Properties predicted by machine learning for known or invented materials (not calculations).

1. CsBF₄ (Pnma), substitutional Si impurity at the B site: ML-HSE06 hybrid DFT (remark: further charges may be stable) (+/0) thermodynamic transition level above the valence band edge 7.11 eV
2. AcCl₃ (P6₃/m), substitutional Te impurity at the Cl site: ML-HSE06 hybrid DFT (remark: further charges may be stable) (+/0) thermodynamic transition level above the valence band edge 2.35 eV
3. MgZn₂N₂ (P3̄m1), substitutional Dy impurity at the Zn site: ML-HSE06 hybrid DFT (remark: further charges may be stable; 4f levels left out) (+/0) thermodynamic transition level above the valence band edge 1.46 eV
4. Zr₃SiO₈ (I4̄2m), substitutional Ni impurity at the Zr site: ML-r2SCAN with HSE06 band edges (remark: further charges may be stable) (+/0) thermodynamic transition level above the valence band edge 0.93 eV
5. LiH₃As₂O₇ (C2/m), substitutional Cl impurity at the O site: ML-HSE06 hybrid DFT (remark: further charges may be stable) (+/0) thermodynamic transition level above the valence band edge 3.83 eV
6. HfO₂ (P2₁/c), substitutional Ta impurity at the Hf site: ML-PBE0 (remark: further charges may be stable) (+/0) thermodynamic transition level above the valence band edge 4.84 eV
7. Sr3BiN (Pm-3m), interstitial H: ML-DD-RSH-CAM (remark: further charges may be stable) (+/0) thermodynamic transition level above the valence band edge 0.99 eV
8. Sr3Ta6Si4O26 (P-62m), Al on Si's site: ML-HSE06 hybrid DFT (remark: further charges may be stable) (+/0) thermodynamic transition level above the valence band edge 0.61 eV
9. Rb₂Cr₇GeF₂₇ (I4₁22), interstitial F: ML-DD-RSH-CAM (remark: further charges may be stable) (+/0) thermodynamic transition level above the valence band edge 2.63 eV
10. ordered Cd₀.₅Zn₀.₅O (Pmc2₁), substitutional Li impurity at the Zn site: ML-DD-RSH-CAM (remark: further charges may be stable) (+/0) thermodynamic transition level above the valence band edge 0.84 eV
11. BaPdTe (I4₁md), substitutional Mg impurity at the Te site: ML-DD-RSH-CAM (remark: further charges may be stable) (+/0) thermodynamic transition level above the valence band edge 0.45 eV
12. PbZrO3 (I-4), Bi on Pb's site: ML-HSE06 hybrid DFT (remark: further charges may be stable) (+/0) thermodynamic transition level above the valence band edge 3.38 eV
13. Cu₂HgSiTe₃Se (Cm), substitutional Mg impurity at the Cu site: ML-HSE06 hybrid DFT (remark: further charges may be stable) (+/0) thermodynamic transition level above the valence band edge 0.70 eV
14. AgSnAsS₄ (P1̄), substitutional N impurity at the S site: ML-r2SCAN with HSE06 band edges (remark: further charges may be stable) (+/0) thermodynamic transition level above the valence band edge 0.27 eV
15. C₁₀H₆N₂O₄Se₂ (P2₁/c), vacant O site: ML-HSE06 hybrid DFT (remark: further charges may be stable) (+/0) thermodynamic transition level above the valence band edge 0.16 eV
16. BaBi2B4O10 (P21/c), Pd on B's site: ML-r2SCAN with HSE06 band edges (remark: further charges may be stable) (+/0) thermodynamic transition level above the valence band edge 1.69 eV